# Neural-network predictions

mercury zinc germanide Hg$_2$ZnGe (Cmcm) / ML-DFT-r2SCAN / plasma frequency 5.12 eV
aluminum indium silicide AlIn$_2$Si$_2$ (I4/mmm) / ML-DFT-r2SCAN / plasma frequency 6.97 eV
Ta$_8$In$_3$OsRh$_5$ intermetallic (P3m1) / ML-DFT-r2SCAN / bulk modulus 210 GPa
Ge$_{0.24}$Si$_{0.05}$Te$_{0.64}$Se$_{0.07}$ glass / ML-r2SCAN+D3 (remark: a learned potential made the glass) / formation energy 0.03 eV/atom
cadmium zirconium chloride CdZrCl$_6$ (P-31c) / ML-DFT-HSE06 / predicted band gap 4.68 eV
film of Cr(110) on fluorite-structured CeO$_2$(111) / ML-r2SCAN+rVV10 with HSE06 band edges / electron barrier 0.61 eV
FeSnF4 (C2/c) / ML-DFT-HSE06 / electronic permittivity 3.05
film of V(110) on scheelite-structured SrMoO$_4$(112) / ML-r2SCAN+rVV10 (remark: this method failed a lab check) / work of separation 2.26 J/m²
AlSb(001)–Zr$_2$Ga interface / ML-DFT-r2SCAN / interface energy 0.30 J/m²
MgSn(SO$_4$)$_3$ (R3c) / ML-DFT-r2SCAN / hole mass 9.5 m_e
lithium calcium lanthanum hydride LiCaLaH$_6$ (P3) / ML-DFT-r2SCAN / predicted band gap 3.23 eV
PtTe$_2$ contact to phosphorene monolayer / ML-r2SCAN+rVV10 / unrelaxed work of separation 0.33 J/m²
aluminum silicon oxynitride glass (Si/(Al+Si) = 0.41, N/(N+O) = 0.43) / ML-DFT-r2SCAN (remark: a learned potential made the glass) / static dielectric constant 8.4
LaGa$_2$(0001) deposited on Bi$_2$Se$_3$O$_{10}$(110) / ML-r2SCAN+rVV10 (remark: this method failed a lab check) / work of separation 3.41 J/m²
In$_x$Al$_{1-x}$As (x = 0.8125)/In$_x$Al$_{1-x}$As (x = 0.4375) interface on a (001) InP substrate / ML-HSE06 with spin–orbit coupling (remark: this method failed a lab check) / electron barrier from the first layer into the second 0.51 eV
magnesium nickel fluoride MgNiF$_4$ (Cmmm) / ML-r2SCAN+U / predicted band gap 5.25 eV